Machine-learning estimates, not calculations

crystal	method	remark	work of separation W_sep [J/m²]
film of HfMo2(100) [Fd-3m] on TaAs(001) [I41md]	estimated r²SCAN+rVV10	-	5
film of HfH2(101) [I4/mmm] on Na(100) [Im-3m]	estimated r²SCAN+rVV10	-	0.75
film of Ti2O(0001) [P-3m1] on HfSi(001) [Pnma]	estimated r²SCAN+rVV10	-	3.93
film of CoGe(001) [C2/m] on Pr2O2Se(0001) [P-3m1]	estimated r²SCAN+rVV10	this method failed a lab check: work of separation	1.72
film of NaScO2(10-14) [R-3m] on SrIn2O4(001) [Pnma]	estimated r²SCAN+rVV10	-	1.28
Be(0001) on Sn-ended Zr2SnC(0001) (211 MAX structure)	estimated r²SCAN+rVV10	this method has passed no lab check, and failed one on pairs that react	1.8
film of CrB(111) [Cmcm] on AgGaS2(101) [I-42d]	estimated r²SCAN+rVV10	this method failed a lab check: work of separation	1.41
P63/mmc VP(10-10) on R-3 Ba2BiSbO6(01-12)	estimated r²SCAN+rVV10	this method failed a lab check: work of separation	1.12
film of Mg3Sb2(01-11) [P-3m1] on BaGeO3(001) [P212121]	estimated r²SCAN+rVV10	-	0.42
film of Pd4S(110) [P-421c] on HgCdTe2(100) [P-4m2] [zincblende (110)]	estimated r²SCAN+rVV10	this method failed a lab check: work of separation	1.84
film of SnO2(100) [P42/mnm] on ZrMo2O8(20-1) [C2/c]	estimated r²SCAN+rVV10	-	0.82
P-4m2 AlGaAs2(001) [zincblende (100)] on F-43m ZnSe(100)	estimated r²SCAN+rVV10	-	1.78
Ba(110) on a rock salt-type NaF(001) substrate	estimated r²SCAN+rVV10	this method failed a lab check: a work of adhesion's change between two substrates	0.23
P4/mmm NbIr(101) on Cmc21 Mg2PN3(100)	estimated r²SCAN+rVV10	this method failed a lab check: work of separation	1.74
film of Ti(0001) [P63/mmc] on ZrO2(100) [Pca21]	estimated r²SCAN+rVV10	this method failed a lab check: work of separation	3.19
Pb(001) on an Al-terminated 211 MAX-type Nb2AlC(0001) substrate	estimated r²SCAN+rVV10	this method has passed no lab check, and failed one on pairs that react	1.52
P-6m2 WN(10-10) on P63/mmc WS2(0001)	estimated r²SCAN+rVV10	this method failed a lab check: work of separation	0.45
Pm-3m LuMg(110) on Pn-3m Cu2O(110)	estimated r²SCAN+rVV10	this method failed a lab check: work of separation	2.94
Pnnm CrB4(101) on P21/m ZrSe3(001)	estimated r²SCAN+rVV10	this method failed a lab check: work of separation	0.72
Zn(0001) on a FeSi-type CoSi(110) substrate	estimated r²SCAN+rVV10	this method has passed no lab check, and failed one on pairs that react	1.8
Cmcm YGe3(021) on Im-3m Mo(110)	estimated r²SCAN+rVV10	-	3.54
film of RbLuSe2(10-14) [R-3m] on CaGa2As2(10-14) [R-3m]	estimated r²SCAN+rVV10	-	0.95
film of NbBO4(110) [I41/amd] on B6O(10-11) [R-3m]	estimated r²SCAN+rVV10	-	3.33
film of YSb(100) [Fm-3m] on CdSe(110) [F-43m]	estimated r²SCAN+rVV10	this method failed a lab check: work of separation	0.49